Calculated results with some random noise added

| formula | symmetry | system | method | remark | result |
|---|---|---|---|---|---|
| low quartz (SiO2) | - | Al-on-Si substitution in the first coordination shell of a single Al atom replacing Si | approximate HSE06 | - | +1/0 level below the conduction band minimum 8.29 eV |
| monoclinic HfO2 | P21/c | one Sn atom in place of a host Hf atom with interstitial O as its nearest neighbour | approximate HSE06 | - | fixed-charge binding energy for Sn_Hf(0) + O_i(-2) → Sn_Hf–O_i(-2) 0.02 eV |
| 2H-MoS2 | - | W_Mo-V_Mo pair | approximate HSE06 | W_Mo–v_Mo(-3) may not be converged; v_Mo(-3) may not be converged | binding energy (positive if they attract) (W_Mo(0) + v_Mo(-3) → W_Mo–v_Mo(-3)) 0.05 eV |
| A-La2O3 | - | substitutional Si on the La site directly beside N at a site normally held by O | approximate HSE06 | N_O–Si_La(+6) may not be converged; the host may rearrange around N_O(+5); N_O(+5) may not be converged | binding energy (positive if they attract) (N_O(+5) + Si_La(+1) → N_O–Si_La(+6)) 1.31 eV |